Surrogate-model predictions

When P63/mcm Nb5N6(10-10) on Cmcm ZrSi2(001) is calculated with ML-predicted r2SCAN+rVV10, the interfacial work of separation is 2.8 J m⁻².

When hexagonal MgB₂ (101̄0) grown on cubic Cu (110) is calculated with ML-predicted r2SCAN+rVV10, the interfacial work of separation is 3.9 J m⁻².

We ran ML-predicted r2SCAN+rVV10 on cubic Pd (111) grown on tetragonal MoSi₂ (101) and found that its interfacial work of separation is 4.4 J m⁻².

We ran ML-predicted r2SCAN+rVV10 on cubic TiN (100) grown on orthorhombic KAuO₂ (010) (remark: this method failed a lab check: work of separation) and found that its interfacial work of separation is 0.3 J m⁻².

When Pm-3m NiAl(110) on Pnma NdRhO3(001) is calculated with ML-predicted r2SCAN+rVV10 (remark: this method failed a lab check: work of separation), the interfacial work of separation is 2.8 J m⁻².

When orthorhombic PdSi (111) grown on orthorhombic Ti₃B₄ (001) is calculated with ML-predicted r2SCAN+rVV10, the interfacial work of separation is 3.3 J m⁻².

When W (110) (Im3̄m) grown on cubic MgAu (111) is calculated with ML-predicted r2SCAN+rVV10, the interfacial work of separation is 3.1 J m⁻².

When cubic SrS (100) grown on tetragonal TlInTe₂ (211) is calculated with ML-predicted r2SCAN+rVV10, the interfacial work of separation is 0.5 J m⁻².

When Pm-3n W(110) on I4/mcm Ba3SiO5(001) is calculated with ML-predicted r2SCAN+rVV10 (remark: this method failed a lab check: work of separation), the interfacial work of separation is 1.5 J m⁻².

When tetragonal In (001) grown on rhombohedral NaYS₂ (0001) is calculated with ML-predicted r2SCAN+rVV10 (remark: this method failed a lab check: work of separation), the interfacial work of separation is 0.5 J m⁻².

We ran ML-predicted r2SCAN+rVV10 on cubic CdTe (110) grown on GaSe (0001) (P6₃/mmc) and found that its interfacial work of separation is 0.2 J m⁻².

When trigonal SrZn₂As₂ (101̄1) grown on tetragonal LaSF (001) is calculated with ML-predicted r2SCAN+rVV10, the interfacial work of separation is 0.8 J m⁻².